Surrogate-model predictions

Formula  Functional  Remark  Result
tetragonal Sn(110) with a cubic MgAu(110) overlayer  ML-r2SCAN+rVV10  -  work of separation (WoS) 1.4 J/m2
CuZn(110) on La2SiO5(−101) (X1 oxyorthosilicate structure)  ML-r2SCAN+rVV10  this method failed a lab check: a work of adhesion's change between two substrates  interfacial cleavage energy 0.9 J/m2
P4/mmm CoPt(100) on Fm-3m Pt(100)  ML-r2SCAN+rVV10  -  work of separation (WoS) 4.8 J/m2
hexagonal WB2(0001) with a hexagonal Ti5Si3(10-10) overlayer  ML-r2SCAN+rVV10  -  work of separation (WoS) 5.3 J/m2
orthorhombic Na3AgO2(110) with a cubic Ir(100) overlayer  ML-r2SCAN+rVV10  this method failed a lab check: work of separation  work of separation (WoS) 1.6 J/m2
P213 CoSi(100) on I4/mmm BaO2(110)  ML-r2SCAN+rVV10  this method failed a lab check: work of separation  work of separation (WoS) 1.6 J/m2
CuAu(101) bonded to O-terminated delafossite-type PdCoO2(0001)  ML-r2SCAN+rVV10  this method has passed no lab check, and failed one on pairs that react  interfacial cleavage energy 2.7 J/m2
tetragonal AgTaF6(001) with an orthorhombic Rb2PtS2(001) overlayer  ML-r2SCAN+rVV10  -  work of separation (WoS) 1 J/m2
orthorhombic SrHfO3(010) with a rock-salt NiO(100) overlayer  ML-r2SCAN+rVV10  -  work of separation (WoS) 2.3 J/m2
cubic TmAu(111) with a tetragonal TiAl(101) overlayer  ML-r2SCAN+rVV10  -  work of separation (WoS) 2.7 J/m2
body-centered tetragonal In(101) with an anti-ThCr2Si2-type Gd2BiO2(101) overlayer  ML-r2SCAN+rVV10  -  work of separation (WoS) 0.7 J/m2
cubic LaSb(100) with a hexagonal Co(10-10) overlayer  ML-r2SCAN+rVV10  -  work of separation (WoS) 2.3 J/m2
cubic Pd3Sn(100) with a cubic TaC(100) overlayer  ML-r2SCAN+rVV10  -  work of separation (WoS) 2.9 J/m2
hexagonal YB2(11-20) with a tetragonal FePt(001) overlayer  ML-r2SCAN+rVV10  -  work of separation (WoS) 3.6 J/m2
cubic LuNiSb(100) with a trigonal Te(10-10) overlayer  ML-r2SCAN+rVV10  -  work of separation (WoS) 1.5 J/m2
paraelectric BaAl2O4(10-10) with a hexagonal TiB2(0001) overlayer  ML-r2SCAN+rVV10  this method failed a lab check: work of separation  work of separation (WoS) 2.5 J/m2
Pm-3m NdCd(100) on P6/mmm LaGa2(0001)  ML-r2SCAN+rVV10  -  work of separation (WoS) 2.6 J/m2
P4/mmm CuAu(001) on P63/mmc K3Bi(0001)  ML-r2SCAN+rVV10  this method failed a lab check: work of separation  work of separation (WoS) 1.1 J/m2
rhombohedral SrSn2As2(0001) with a cubic LaSe(100) overlayer  ML-r2SCAN+rVV10  -  work of separation (WoS) 0.7 J/m2
Fm-3m Pt(111) on Fm-3m SrCl2(111)  ML-r2SCAN+rVV10  this method failed a lab check: work of separation  work of separation (WoS) 0.8 J/m2
chalcopyrite CaGeN2(110) with an orthorhombic K2PtS2(011) overlayer  ML-r2SCAN+rVV10  -  work of separation (WoS) 0.5 J/m2
hexagonal Li3P(10-10) with a cubic ErSb(100) overlayer  ML-r2SCAN+rVV10  this method failed a lab check: work of separation  work of separation (WoS) 0.6 J/m2
Pm-3m LuPd(100) on P63/mmc Ti3Al(0001)  ML-r2SCAN+rVV10  -  work of separation (WoS) 3.5 J/m2
tetragonal Cu2CdSnS4(001) with a tetragonal AlGaAs2(100) [zincblende (110)] overlayer  ML-r2SCAN+rVV10  -  work of separation (WoS) 0.5 J/m2